| Compound | Symmetry | Method | Remark | Result |
|---|---|---|---|---|
| Pm-3m FeCo(110) on Fm-3m Cu(100) | - | ML-r2SCAN+rVV10 | this method failed a lab check | work of separation W$_{sep}$ 3.8 J/m^2 |
| Pnna BiNbO$_{4}$(010) on top of Fd-3m Ge(111) | - | ML-r2SCAN+rVV10 | this method failed a lab check | work of separation W$_{sep}$ 0.9 J/m^2 |
| tetragonal La$_{3}$Zn$_{3}$W$_{16}$O$_{21}$ (100) surface | I4$_{1}$md, No. 109 | ML-r2SCAN | - | E$_{surf}$ 1.6 J/m^2 |
| Fm-3m SrS(100)/Cmce P(010) | - | ML-r2SCAN+rVV10 with HSE06 band edges | - | hole barrier from SrS into P -0.9 eV |
| R-3m Bi$_{2}$Te$_{3}$(0001) on top of P-4m2 Al$_{2}$AsP(100) [zincblende (110)] | - | ML-r2SCAN+rVV10 | this method failed a lab check | work of separation W$_{sep}$ 0.3 J/m^2 |
| monolayer PtS2 on IrTe2 | - | ML-r2SCAN+rVV10 with HSE06 band edges | this method failed a lab check | n-type Schottky barrier height 0.9 eV |
| C2/m NbAs2(001) on P-3m1 Ag2BaS2(0001) | - | ML-r2SCAN+rVV10 with HSE06 band edges | this method failed a lab check | n-type Schottky barrier height 0.1 eV |
| tetragonal TbSc$_{2}$In$_{8}$Ir | P4/mbm, No. 127 | ML-r2SCAN | - | electron-phonon resistivity at 300 K 29 micro-ohm cm |